Surrogate-model predictions

ML-estimated r²SCAN+rVV10 predicts that tetragonal Pt2Si (101) on cubic KZnF3 (110) (remark: this method failed a lab check: work of separation) has a work per unit area to separate the interface into two free surfaces of 0.52 J/m^2.

ML-estimated r²SCAN+rVV10 gives hexagonal Sm (0001) on cubic LaMg2 (111) a work per unit area to separate the interface into two free surfaces of 1.84 J/m^2.

ML-estimated r²SCAN+rVV10 predicts that Fd-3m Ge(110) on Cmcm Sr2Ta2O7(010) has a work per unit area to separate the interface into two free surfaces of 0.65 J/m^2.

ML-estimated r²SCAN+rVV10 predicts that the Sc (0001)–rutile-structured TiO2 (110) interface (remark: this method failed a lab check: a work of adhesion's change between two substrates) has a reversible work per unit area to separate the interface into two free surfaces of 3.57 J/m^2.

ML-estimated r²SCAN+rVV10 gives ζ-Fe2N-type W2C (010) on cubic YIr2 (111) a work per unit area to separate the interface into two free surfaces of 4.44 J/m^2.

ML-estimated r²SCAN+rVV10 predicts that cubic ZnTe (111)A on trigonal CaCd2As2 (0001) has a work per unit area to separate the interface into two free surfaces of 0.28 J/m^2.

ML-estimated r²SCAN+rVV10 predicts that cubic Co2MnGa (110) on tetragonal MnF2 (110) (remark: this method failed a lab check: work of separation) has a work per unit area to separate the interface into two free surfaces of 0.92 J/m^2.

ML-estimated r²SCAN+rVV10 predicts that orthorhombic SnWO4 (010) on pyroxene-type BiGaO3 (010) has a work per unit area to separate the interface into two free surfaces of 1.24 J/m^2.

ML-estimated r²SCAN+rVV10 predicts that Mg(0001) on NaTaO3(010) (orthorhombic perovskite structure) (remark: this method failed a lab check: a work of adhesion's change between two substrates) has a reversible work per unit area to separate the interface into two free surfaces of 0.65 J/m^2.

ML-estimated r²SCAN+rVV10 predicts that rhombohedral PtTe (0001) on PbFCl-type LaSF (001) (remark: this method failed a lab check: work of separation) has a work per unit area to separate the interface into two free surfaces of 0.36 J/m^2.

ML-estimated r²SCAN+rVV10 gives hexagonal WN (10-10) on tetragonal Cu2HgSiTe4 (110) (remark: this method failed a lab check: work of separation) a work per unit area to separate the interface into two free surfaces of 0.73 J/m^2.

ML-estimated r²SCAN+rVV10 predicts that Pm-3n W(110) on Pbcn W2C(010) has a work per unit area to separate the interface into two free surfaces of 5.82 J/m^2.